Q: What does ML-HSE give for a (110)-oriented surface of Li3B3TeS2O15 (space group P-4m2) (from the bulk band edges)?
A: The E_vac − E_VBM is 8.56 eV.

Q: What does ML-HSE give for a (10-13)-oriented surface of BaCa2Se3 (space group P-3m1) (from the bulk band edges)?
A: The E_vac − E_VBM is 4.84 eV.